Estimates from a network trained on simulations for materials that may not exist (not simulated directly)

ML-r²SCAN run on InSn4S5 in I4/m, tetragonal, (110) facet finished: WF = 4.2 eV
ML-r²SCAN run on FeRuPt4 in P2/m, monoclinic (remark: without LO-TO splitting) finished: highest phonon wavenumber at q = 0 (without LO–TO splitting) = 235 1/cm
ML-r²SCAN run on blossite (copper pyrovanadate), Cu/V site exchange, charge: 0 finished: energy cost of swapping two nearby atoms = 2.5 eV
ML-r2SCAN with HSE06 band edges run on Li2Gd2Mg2SbN5 in P1, triclinic, C on the N site (C_N), under the most favorable growth conditions for the defect (remark: further charges may be stable) finished: energy of defect formation with the Fermi level at the gap centre = 3.2 eV
ML-r²SCAN run on Cs2K4Sn3HgO2 in C2 (remark: without LO-TO splitting) finished: highest phonon wavenumber at q = 0 (without LO–TO splitting) = 529 1/cm
ML-r2SCAN+rVV10 run on HAlSiSe4 in I-4, tetragonal finished: hole effective mass = 1.4 m0
ML-r2SCAN+rVV10 run on BaO/ZrO2-doped GeO2 glass (8 mol% BaO and 5 mol% ZrO2) (remark: a learned potential made the glass) finished: dens. = 4.1 g/cc
ML-PBEsol run on Zr4Si2CN in P-3m1, trigonal finished: enthalpy of formation = -1.1 eV atom⁻¹
ML-r²SCAN run on Al92P4Cr4 glass (remark: a learned potential made the glass) finished: dens. = 3.4 g/cc
ML-r²SCAN run on Al2GeO4 in Ama2, at 300 K finished: isotope-pure lattice thermal conductivity (LTC) = 11 W m⁻¹ K⁻¹
ML-r2SCAN+rVV10 run on Mg3Ga2Se6 in R3, rhombohedral, (10-11) facet finished: surface energy γ = 0.6 J/m²
ML-r²SCAN run on SrNbO4 in P-1, triclinic finished: optical permittivity ε_opt = 3.6